Machine-learning estimates, not calculations

| formula | functional | remark | work of separation [J/m²] |
|---|---|---|---|
| Fm-3m Au(111) on Pnma Cr3C(011) | ML-r2SCAN+rVV10 | - | 3.52 |
| FePt (101)/IrGe (001) junction | ML-r2SCAN+rVV10 | - | 2.8 |
| LaCu2 (0001)/B13C2 (0001) junction | ML-r2SCAN+rVV10 | - | 3.23 |
| Fd-3m LaRu2(100) on Pm-3m RuAl(100) | ML-r2SCAN+rVV10 | - | 4.93 |
| La(111) on Nb2C(01−12) (anti-CdI2 structure) | ML-r2SCAN+rVV10 | this method has passed no lab check, and failed one on pairs that react | 2.75 |
| HfIr3 (100)/Zr3Si (100) junction | ML-r2SCAN+rVV10 | - | 5.56 |
| MoN (10-10)/NbRh3 (100) junction | ML-r2SCAN+rVV10 | - | 4.95 |
| Cc Cu2GeS3(010) on I-42d ZnGeP2(100) | ML-r2SCAN+rVV10 | - | 0.79 |
| CoB (001)/Os (10-11) junction | ML-r2SCAN+rVV10 | - | 5.45 |
| Hf3Te2 (001)/InAs (110) junction | ML-r2SCAN+rVV10 | this method failed a lab check: work of separation | 0.31 |
| I4/mcm W2B(211) on P42/mnm GeO2(110) | ML-r2SCAN+rVV10 | this method failed a lab check: work of separation | 1.88 |
| V (110) bonded to B-terminated aluminium diboride-type HfB2 (0001) | ML-r2SCAN+rVV10 | this method has passed no lab check, and failed one on pairs that react | 6.69 |